Read every value below as a machine-learned estimate of what the stated method would give, not as a calculation or measurement. Some random noise has been added.

With the ML-predicted r²SCAN functional, the segregation energy (minimum dopant energy over interface sites minus its energy within the semiconductor) for the Mn interstitial sitting between the VH2 film and the Si(001) surface (remark: an idealized interface) works out to -2.5 eV.
At the ML-predicted r²SCAN level, the dopant segregation energy for Zn on the Si sublattice at the boundary between Si(110) and a film of ScGa3 (remark: an idealized interface) is -2.5 eV.
Modelling C on the Si sublattice at the junction of a-Ga2O3 and Si(001) (remark: an idealized interface; a learned potential made the glass) with ML-predicted r²SCAN, one finds that the bulk-to-interface segregation energy is about -1.5 eV.
In ML-predicted r²SCAN, the interface segregation energy associated with the Al (fcc)/Si(110) heterointerface hosting Sb on a host lattice site (remark: an idealized interface) is -1.0 eV.
The ML-predicted r²SCAN number for the energy of segregation (dopant at the optimal interface site minus dopant in the semiconductor) of interstitial B placed at the TiSb-on-SiGe(001) interface (remark: an idealized interface) is about -3.3 eV.
Using ML-predicted r²SCAN, we find that the segregation energy (energy change on moving the dopant from inside the semiconductor to its most stable interface site) for a substitutional N atom at the interface of Ge(001) with an overlayer of ErSi (CrB type) (remark: an idealized interface) is -3.59 eV.
This section concerns one Mg atom in place of a host Si atom at the plane of contact between CaAl2 and Si(111) (remark: an idealized interface), whose interfacial segregation energy in ML-predicted r²SCAN is about -2.4 eV.
The bulk-to-interface segregation energy that ML-predicted r²SCAN assigns to substitutional Ga at the Tl/Ge(001) interface (remark: an idealized interface) is about -0.4 eV.
Property: interfacial segregation energy (energy at the preferred interface site, taking the semiconductor interior as zero); system: the RhBi (relaxed from COD 9008914)/Si(001) heterointerface hosting one O atom in an interstitial position (remark: an idealized interface); ML-predicted r²SCAN value: -0.7 eV.
System: the In (body-centred tetragonal)/SiGe(001) interface with an interstitial Pt atom (remark: an idealized interface); functional: ML-predicted r²SCAN; dopant segregation energy (positive if the dopant prefers the semiconductor interior to every interface site): -2.4 eV.
System: one Al atom in place of a host Si atom at the buried interface of alpha-FeSi2-covered SiGe(001) (remark: an idealized interface); functional: ML-predicted r²SCAN; segregation energy (minimum dopant energy over interface sites minus its energy within the semiconductor): -1.0 eV.
Within ML-predicted r²SCAN, the minimum segregation energy (interface minus semiconductor interior, at the most favourable site) for the As_Ge substitutional defect located at the Ge(110)/Mo boundary (remark: an idealized interface) comes to about -1.5 eV.
ML-predicted r²SCAN puts the segregation energy for the B interstitial at the interface between Sn (white tin) and Si(001) (remark: an idealized interface) at -2.3 eV.
The ML-predicted r²SCAN prediction for the segregation energy of the HfGe/SiGe(001) heterointerface hosting substitutional Sn (remark: an idealized interface) is 0.40 eV.
With ML-predicted r²SCAN, the segregation energy for a single Ta interstitial at the junction of La and Ge(110) (remark: an idealized interface) is -2.60 eV.
